Approximate values from a learned model (not first-principles results):

ML-r2SCAN with HSE06 band edges gives P$_{O}$ in In(IO$_3$)$_3$ (#173) (remark: further charges may be stable) a transition level ε(-1/0) measured from the VBM of 3.10 eV.
ML-HSE06 hybrid DFT predicts that a neodymium-on-copper substitution in Cu3 Nb1 S4 (P$\bar{4}$3m, #215) (remark: further charges may be stable; 4f levels left out) has a transition level ε(-1/0) measured from the VBM of 2.46 eV.
ML-DD-RSH-CAM gives Ag$_{O}$ in BaBi$_2$B$_4$O$_{10}$ (#14) (remark: further charges may be stable) a transition level ε(-1/0) measured from the VBM of 4.35 eV.
ML-r2SCAN with HSE06 band edges gives O$_{i}$ in Na$_5$YMo$_4$O$_{16}$ (#88) (remark: further charges may be stable) a transition level ε(-1/0) measured from the VBM of 3.15 eV.
ML-DD-RSH-CAM gives N$_{O}$ in SrBiO$_2$Br (#63) (remark: further charges may be stable) a transition level ε(-1/0) measured from the VBM of 2.23 eV.
ML-HSE06 hybrid DFT gives C$_{O}$ in Y$_2$Si$_2$O$_7$ (#14) (remark: further charges may be stable) a transition level ε(-1/0) measured from the VBM of 3.76 eV.
ML-r2SCAN with HSE06 band edges predicts that Ba$_{La}$ in La$_2$Si$_2$O$_7$ (#12) (remark: further charges may be stable) has a transition level ε(-1/0) measured from the VBM of 1.39 eV.
ML-HSE06 hybrid DFT predicts that N$_{P}$ in CaZnSn$_2$P$_4$ (#82) (remark: further charges may be stable) has a transition level ε(-1/0) measured from the VBM of 1.62 eV.
ML-HSE06 hybrid DFT predicts that C$_{P}$ in MgCdSi$_2$P$_4$ (#82) (remark: further charges may be stable) has a transition level ε(-1/0) measured from the VBM of 0.27 eV.
ML-r2SCAN with HSE06 band edges predicts that V$_{Ca}$ in CaCd$_2$As$_2$ (#164) (remark: further charges may be stable) has a transition level ε(-1/0) measured from the VBM of 0.04 eV.
ML-r2SCAN meta-GGA gives Si on B's site in BN (P63/mmc) (remark: further charges may be stable) a transition level ε(-1/0) measured from the VBM of 3.45 eV.
ML-HSE06 hybrid DFT gives V$_{O}$ in zircon-type TmAsO$_4$ (remark: further charges may be stable; 4f levels left out) a transition level ε(-1/0) measured from the VBM of 5.33 eV.
ML-r2SCAN with HSE06 band edges predicts that F on Te's site in RuTe2 (Pa-3) (remark: further charges may be stable) has a transition level ε(-1/0) measured from the VBM of 0.75 eV.
ML-r2SCAN with HSE06 band edges predicts that Sn$_{i}$ in Ba$_2$SnO$_4$ (#55) (remark: further charges may be stable) has a transition level ε(-1/0) measured from the VBM of 3.30 eV.
ML-DD-RSH-CAM predicts that Li$_{Ca}$ in orthorhombic Ca$_2$Sn (remark: further charges may be stable) has a transition level ε(-1/0) measured from the VBM of 0.00 eV.
ML-r2SCAN with HSE06 band edges gives S$_{Cd}$ in CdBeS$_2$ (#33) (remark: further charges may be stable) a transition level ε(-1/0) measured from the VBM of 1.85 eV.